Task: estimate the ML-hybrid DFT (HSE06) result for C18H30F2O2P2 (P-1).
Answer: estimated band gap 5.17 eV

Q: What does ML-DFT (r2SCAN) give for copper hafnium sulfide (Cu4HfS4) (I-42m)?
A: The electronic permittivity is 7.48.

Q: What does an ML model of a dielectric-dependent hybrid + spin-orbit coupling give for a PbSnO3/CaTiO3 heterostructure (substrate: SrTiO3(001)) (remark: this method failed a lab check)?
A: The hole barrier from the first layer into the second is 0.57 eV.

Q: What does ML-r2SCAN+rVV10 give for ordered CuTe0.25S0.75 (Pmn21)?
A: The plasma frequency is 3.47 eV.

Q: What does ML-DFT (r2SCAN) give for a (010)-oriented surface of lithium beryllium selenide (Li2BeSe2) (Ibam)?
A: The surface energy is 0.29 J/m².

Q: What does ML-DFT (r2SCAN) give for intermetallic CoPd6Ir (P4/mmm)?
A: The plasma frequency is 4.77 eV.

Task: estimate the ML-r2SCAN+rVV10 result for potassium magnesium hafnium telluride (K2MgHf2Te6) (C2/m).
Answer: bulk modulus 27.7 GPa

Task: estimate the ML-r2SCAN+rVV10 result for non-crystalline Zr–Bi–O (28.2 at.% Zr, 6.2 at.% Bi and 65.6 at.% O) (remark: a learned potential made the glass).
Answer: Young's modulus 118 GPa